ML estimates for real and hypothetical materials (not first-principles results):

| Crystal | Symmetry | System | Theory | Energy of formation [eV] |
|---|---|---|---|---|
| ZrW3 | P21/m | neutral W vacancy, W-rich | ML-r²SCAN+rVV10 | 3.41 |
| Mg3MnAu4 | P4/mmm, #123 | neutral Mn vacancy, Mn-rich regime | ML-DFT-r2SCAN | 0.90 |
| KNdCr2O8 | C2/m | neutral O vacancy, O-rich | ML-DFT-r2SCAN | 3.39 |
| CuSbSe | Pnma, #62 | neutral Se vacancy, Se-rich regime | ML-DFT-r2SCAN | 1.95 |
| Ga7CoNi2Pd | P6/mmm, #191 | neutral Ga vacancy, Ga-rich regime | ML-DFT-r2SCAN | 1.09 |
| ZrAu2In | Fm-3m, #225 | neutral In vacancy, In-rich regime | ML-DFT-r2SCAN | 0.80 |
| BeHg3GeSe8 | Cm, #8 | neutral Se vacancy, Se-rich regime | ML-DFT-r2SCAN | 0.46 |
| SrCuO2 | P4/mmm, #123 | neutral Cu vacancy, Cu-rich regime | ML-DFT-r2SCAN | 1.67 |
| Mn4ZnCo2Ni2Ru | P4/mmm, #123 | neutral Co vacancy, Co-rich regime | ML-DFT-r2SCAN | 1.54 |
| Ti4CrRu3 | P4/mmm, #123 | neutral Ti vacancy, Ti-rich regime | ML-DFT-r2SCAN | 3.58 |
| Al24In7SnBP7 | Cm, #8 | neutral In vacancy, In-rich regime | ML-DFT-r2SCAN | 0.53 |
| LiAg3Mo | Cmcm | neutral Li vacancy, Li-rich | ML-DFT-r2SCAN | 1.37 |
| Y5Mg5Ga2Si4Sn4 | C2, #5 | neutral Sn vacancy, Sn-rich regime | ML-DFT-r2SCAN | 1.46 |
| Cr4N11 | P-1 | neutral N vacancy, N-rich | ML-DFT-r2SCAN | 0.00 |
| nickel orthogermanate (Ni2GeO4) | Fd-3m, #227 | neutral O vacancy, O-rich regime | ML-DFT-r2SCAN | 4.18 |
| SrYMgCoO6 | Pc, #7 | neutral O vacancy, O-rich regime | ML-DFT-r2SCAN | 1.06 |
| RbCuTeS3 | Pbca | neutral S vacancy, S-rich | ML-r²SCAN+rVV10 | 1.08 |
| BaZnB2O5 | C2, #5 | neutral B vacancy, B-rich regime | ML-DFT-r2SCAN | 8.88 |
| TaNi4Ge13 | Cm, #8 | neutral Ta vacancy, Ta-rich regime | ML-DFT-r2SCAN | 1.38 |
| Mg2HfS4 | I4/mmm | neutral Mg vacancy, Mg-rich | ML-r²SCAN+rVV10 | 4.77 |
| Ba2GdTaGa2GeO11 | P21, #4 | neutral Gd vacancy, Gd-rich regime | ML-DFT-r2SCAN | 13.82 |
| SrBiO(BO3) | Pnma | neutral O vacancy, O-rich | ML-DFT-r2SCAN | 4.16 |
| Sc3GaO | Pm-3m, #221 | neutral Ga vacancy, Ga-rich regime | ML-DFT-r2SCAN | 3.70 |
| Hf4ZrN4 | I4/m, #87 | neutral Zr vacancy, Zr-rich regime | ML-DFT-r2SCAN | 2.51 |
| Ca5Cu2 | C2/c, #15 | neutral Cu vacancy, Cu-rich regime | ML-DFT-r2SCAN | 0.33 |
| MgV6Ge6 | P6/mmm | neutral Ge vacancy, Ge-rich | ML-DFT-r2SCAN | 2.52 |
| SrLa3O4Se3 | Amm2, #38 | neutral O vacancy, O-rich regime | ML-DFT-r2SCAN | 4.53 |
| Be2Ge5N8 | Pnma, #62 | neutral Be vacancy, Be-rich regime | ML-DFT-r2SCAN | 6.59 |
| ThCoGa | P4/nmm, #129 | neutral Ga vacancy, Ga-rich regime | ML-DFT-r2SCAN | 2.27 |
| In7AsSeS11 | I4/mmm, #139 | neutral In vacancy, In-rich regime | ML-r²SCAN+rVV10 | 3.31 |
| Ni2Pd4GaAu5 | Pmc21, #26 | neutral Ga vacancy, Ga-rich regime | ML-DFT-r2SCAN | 2.16 |
| InTiO2(AsO4) | C2, #5 | neutral O vacancy, O-rich regime | ML-DFT-HSE06 | 2.24 |